The following values are all machine-learning estimates of the named functional's results, rather than calculations or measurements. Some random noise has been added.

Within the surrogate r2SCAN approximation, the segregation energy (best interface site versus semiconductor bulk, negative values favour pile-up) for Te occupying one Si site located at the Si(001)/Ni3Ge (Cu3Au type) boundary (remark: an idealized interface) takes the value -1.9 eV.
Surrogate r2SCAN interface segregation energy (referenced to the dopant inside the semiconductor, negative if the best interface site attracts it) for the TaN/Si(111) heterointerface hosting B at an interstitial site (remark: an idealized interface): -3.2 eV.
Method: surrogate r2SCAN; property: segregation energy (dopant energy at the best interface site minus that inside the semiconductor); structure: an extra S atom between lattice sites in the interfacial region of amorphous Zr0.9Y0.1O1.95/Si(001) (remark: an idealized interface; a learned potential made the glass); value: -2.62 eV.
System: an extra S atom between lattice sites sitting between the HfGe film and the Si(111) surface (remark: an idealized interface); functional: surrogate r2SCAN; segregation energy per dopant atom: -1.58 eV.
The surrogate r2SCAN energy of segregation (dopant at the optimal interface site minus dopant in the semiconductor) for a single As atom replacing Si placed at the Ba (bcc)-on-Si(001) interface (remark: an idealized interface) is -0.7 eV.
For the bulk-to-interface transfer energy (dopant energy at the best interface site minus that in the semiconductor) for an extra Hf atom between lattice sites sitting between the LaIr2 film and the Si(110) surface (remark: an idealized interface), the surrogate r2SCAN value is -2.76 eV.
Surrogate r2SCAN predicts the energy of segregation (dopant at the optimal interface site minus dopant in the semiconductor) for interstitial Zr in the interfacial region of RhGe/Si(001) (remark: an idealized interface) to be -2.8 eV.
In the case of an extra Sc atom between lattice sites sitting between the amorphous Ta0.6Si0.4O2.3 film and the Si(001) surface (remark: an idealized interface; a learned potential made the glass), the interfacial segregation energy from surrogate r2SCAN is -3.1 eV.
The minimum segregation energy (interface minus semiconductor interior, at the most favourable site) for an extra H atom between lattice sites where W meets Si(111) (remark: an idealized interface), according to surrogate r2SCAN, is -1.3 eV.
For the N_Si substitutional defect at the interface of RhSi on SiGe(001) (remark: an idealized interface), the segregation energy (minimum dopant energy over interface sites minus its energy within the semiconductor) at the surrogate r2SCAN level of theory is -3.89 eV.
For the dopant segregation energy (best interface site relative to the semiconductor interior, negative if the interface is preferred) for an extra Ta atom between lattice sites at the buried interface of Cr3Si-covered Si(001) (remark: an idealized interface), the surrogate r2SCAN value is about -3.3 eV.
Surrogate r2SCAN | substitutional Se at the plane of contact between Nb and Ge(111) (remark: an idealized interface) | best-site segregation energy | -2.7 eV
With exchange and correlation described by surrogate r2SCAN, the segregation energy (minimum dopant energy over interface sites minus its energy within the semiconductor) for an interstitial Pt atom at the LaRh3/Ge(001) interface (remark: an idealized interface) is -2.9 eV.
Note on an interface between amorphous Sc0.8Y0.2O1.5 and Si(001) containing a single Ta interstitial (remark: an idealized interface; a learned potential made the glass): segregation energy (best interface site versus semiconductor bulk, negative values favour pile-up) with surrogate r2SCAN is about 0.2 eV.
Surrogate r2SCAN interfacial dopant segregation energy for interstitial S at the junction of W5Si3 and Si(111) (remark: an idealized interface): about -1.8 eV.
